Estimated by a model fitted to DFT

According to ML-estimated r2SCAN+rVV10, the Pnma PtSi (011)/I4/mmm Y₂BiO₂ (101) interface has a work of separation of 1.7 J/m².
At the ML-estimated r2SCAN+rVV10 level, the P4/mmm NbIr (101)/P4/mmm Sr₂Nb₅O₉ (001) interface shows a work of separation of 2.4 J/m².
According to ML-estimated r2SCAN+rVV10, the Pm-3n Mo₃Ga (100)/Fm-3m HoS (100) interface has a work of separation of 2.1 J/m².
At the ML-estimated r2SCAN+rVV10 level, the Cmcm VB (010)/P4₁32 Mo₃Al₂C (100) interface shows a work of separation of 5.8 J/m².
At the ML-estimated r2SCAN+rVV10 level, the I-42d CdSnP₂ (110)/P4₂/ncm AuBr (001) interface shows a work of separation of 0.2 J/m².
At the ML-estimated r2SCAN+rVV10 level, Fd-3m C(110) on Pnma GdAlO3(100) shows a work of separation of 1.8 J/m².
At the ML-estimated r2SCAN+rVV10 level, Ag(001) on PtSi(011) (MnP structure) (remark: this method has passed no lab check, and failed one on pairs that react) shows a work of separation of 2.2 J/m².
At the ML-estimated r2SCAN+rVV10 level, the P4/nmm AgLaOS (001)/P6₃/mmc BN (0001) interface shows a work of separation of 0.4 J/m².
According to ML-estimated r2SCAN+rVV10, the Cd (0001)/SrF₂ (110) (fluorite type) interface (remark: this method failed a lab check: a work of adhesion's change between two substrates) has a work of separation of 0.3 J/m².
According to ML-estimated r2SCAN+rVV10, the Pm-3n V₃Ge (100)/P-3m1 Nd₂O₂S (0001) interface (remark: this method failed a lab check: work of separation) has a work of separation of 1.7 J/m².
According to ML-estimated r2SCAN+rVV10, the P6₃/mcm Y₅Si₃ (0001)/R-3c Fe₂O₃ (0001) interface (remark: this method failed a lab check: work of separation) has a work of separation of 3.5 J/m².
According to ML-estimated r2SCAN+rVV10, P-62m Pd2Ge(10-10) on Fm-3m CaO(100) (remark: this method failed a lab check: work of separation) has a work of separation of 1.3 J/m².
At the ML-estimated r2SCAN+rVV10 level, the R-3m SrSn₂As₂ (0001)/Fd-3m LaRh₂ (111) interface shows a work of separation of 1.5 J/m².
At the ML-estimated r2SCAN+rVV10 level, the I4/mcm Mo₅Si₃ (110)/Fm-3m KI (110) interface (remark: this method failed a lab check: work of separation) shows a work of separation of 0.7 J/m².
According to ML-estimated r2SCAN+rVV10, the Ca (111)/O-ended PdCoO₂ (0001) (delafossite type) interface (remark: this method has passed no lab check, and failed one on pairs that react) has a work of separation of 5.3 J/m².
At the ML-estimated r2SCAN+rVV10 level, Im-3m Ta(110) on I-42d ZnGeAs2(100) (remark: this method failed a lab check: work of separation) shows a work of separation of 3.1 J/m².
According to ML-estimated r2SCAN+rVV10, the I4/mcm Ta₂Si (101)/Pm-3m NdCd (100) interface has a work of separation of 2.9 J/m².
According to ML-estimated r2SCAN+rVV10, the Fm-3m ThN (111)/I4/mmm Cs₂HgO₂ (110) interface (remark: this method failed a lab check: work of separation) has a work of separation of 3.2 J/m².
According to ML-estimated r2SCAN+rVV10, the P4/mbm V₃B₂ (100)/Pm-3n Nb₃Ge (111) interface has a work of separation of 5 J/m².
According to ML-estimated r2SCAN+rVV10, the Fm-3m LaS (100)/Pm-3m LiTl (110) interface has a work of separation of 0.9 J/m².
According to ML-estimated r2SCAN+rVV10, the P6₃/mmc BaAgSb (10-10)/Pnma YCuS₂ (100) interface has a work of separation of 0.5 J/m².
At the ML-estimated r2SCAN+rVV10 level, Fm-3m PbSe(100) on Fm-3m ZrO2(111) shows a work of separation of 0.5 J/m².
According to ML-estimated r2SCAN+rVV10, the Im-3m K (110)/F-43m InSb (110) interface (remark: this method failed a lab check: work of separation) has a work of separation of 0.8 J/m².
At the ML-estimated r2SCAN+rVV10 level, the Pm-3m CsCl (100)/I4₁/amd ThCl₄ (001) interface shows a work of separation of 0.5 J/m².
According to ML-estimated r2SCAN+rVV10, the Fd-3m ZnFe₂O₄ (100)/Pnnm FeSe₂ (101) interface has a work of separation of 1.6 J/m².
According to ML-estimated r2SCAN+rVV10, Y(0001) on Mo2N(100) (anti-anatase structure) (remark: this method has passed no lab check, and failed one on pairs that react) has a work of separation of 2.9 J/m².
At the ML-estimated r2SCAN+rVV10 level, the Pm-3m PrHg (100)/P6₃/mmc La (0001) interface shows a work of separation of 1.9 J/m².
According to ML-estimated r2SCAN+rVV10, Pmmn RuB2(110) on I-42m Ag2ZnSnS4(001) (remark: this method failed a lab check: work of separation) has a work of separation of 1.1 J/m².
At the ML-estimated r2SCAN+rVV10 level, the P6₃/mmc PtSb (10-11)/C2/m BiSe₂ (10-1) interface (remark: this method failed a lab check: work of separation) shows a work of separation of 1.4 J/m².
At the ML-estimated r2SCAN+rVV10 level, I41/amd Sn(101) on P4/nmm CuMnAs(100) shows a work of separation of 1.5 J/m².
At the ML-estimated r2SCAN+rVV10 level, the Pm-3m Ba₃SnO (110)/Pm-3m ZrRh₃ (100) interface shows a work of separation of 2 J/m².
According to ML-estimated r2SCAN+rVV10, the Fm-3m InTe (111)/P6₃mc MoN (11-20) interface has a work of separation of 1.7 J/m².